ML-r2SCAN+rVV10 predicts that an Ag(111) [Fm-3m]/FePt(001) [P4/mmm] stack, lattice match 3 (remark: this method failed a lab check) has an ideal work of separation (W_sep) of 3.0 J m-2.